# A fitted model's guesses for known or invented materials (not first-principles results)

We ran ML-r2SCAN on the (1 0 0) face of ZnP2 (space group #33) (from the bulk band edges) and found that its ionization potential is 5.0 eV.
We ran ML-HSE06 on the (1 1 0) face of Rb2Se (space group #225) (from the bulk band edges) and found that its ionization potential is 4.1 eV.